Machine-learning estimates for known or invented materials:

[ML-HSE06+SOC] junction between Al₀.₉₃₇₅Ga₀.₀₆₂₅As₀.₃₇₅Sb₀.₆₂₅ and InAs, (001) orientation, at the in-plane lattice constant of ZnTe (remark: this method failed a lab check): ΔEv (Al₀.₉₃₇₅Ga₀.₀₆₂₅As₀.₃₇₅Sb₀.₆₂₅ relative to InAs) = 0.1 eV
[ML-r²SCAN] Rh₇Y₃Zn₂ (R3̄m, no. 166), Zn and Rh on each other's sites, charge: 0: formation energy of a pair of neighbouring anti-site defects = 0.5 eV
[ML-r2SCAN+U] Bi3Fe2SbO10 (P21): shear modulus = 53 GPa
[ML-r2SCAN+rVV10] Lu₁₆O₂₃ (P1, no. 1), at 300 K: isotopically pure lattice thermal conductivity = 8 W m-1 K-1
[ML-r2SCAN with HSE06 band edges] AsBiO₄ (C2/c, no. 15), O self-interstitial (Oᵢ) (remark: further charges may be stable): E(0/-) - E_VBM = 2.3 eV
[ML-r²SCAN] Mo₃In/HfO₂ (remark: a learned potential made the glass): unrelaxed work of separation = 1.1 J/m2
[ML-r2SCAN+rVV10] HfB₂(101̄1) (P6/mmm)/Ga₂O₃(0001) (R3̄c) (remark: this method failed a lab check): work of separation (WoS) = 1.8 J/m2
[ML-r2SCAN+rVV10] CrKP₂S₄Se₃ (C2, no. 5): electron band mass = 4 m0
[ML-r2SCAN with HSE06 band edges] NbB2 on AlN(000-1) (remark: this method failed a lab check): electron barrier height = 2.5 eV
[ML-r2SCAN+U] Al₃CuLa₄O₁₂ (P2₁/c, no. 14), (010) slab: ionization energy = 6.3 eV
[ML-r²SCAN] CuLiRu₃Sb₃Y₁₆ (P1, no. 1): predicted bandgap energy = 0.0 eV
[ML-r²SCAN] HfZn11Cu4Ag4Au (Fm-3m): Drude plasma energy ħΩ_p = 4.8 eV